The reference value for the ML-estimated Debye temperature of Lu2AlPt2 intermetallic is 222 K.